Estimated by a model fitted to DFT

formula  theory  remark  result
NbAs (001) on TmTl (100)  ML-r2SCAN+rVV10  -  separation work 3.19 J/m2
Pt(001) on TaB(101) (CrB structure)  ML-r2SCAN+rVV10  this method has passed no lab check, and failed one on pairs that react  ideal work of separation (W_sep) 4.85 J/m2
CaTi2O4 (010) on Hf (10-10)  ML-r2SCAN+rVV10  -  separation work 3.36 J/m2
Nb2Se (100) on Sm2O2S (0001)  ML-r2SCAN+rVV10  this method failed a lab check: work of separation  separation work 1.52 J/m2
PtAs2 (110) on SrBi2O4 (100)  ML-r2SCAN+rVV10  -  separation work 0.52 J/m2
YH2 (111) on ZrTe (10-11)  ML-r2SCAN+rVV10  -  separation work 1.64 J/m2
Pm-3m MgAg(110) on I4/mmm Sr4As2O(001)  ML-r2SCAN+rVV10  this method failed a lab check: work of separation  separation work 1.03 J/m2
Be (0001) on PtGe (101)  ML-r2SCAN+rVV10  -  separation work 2.71 J/m2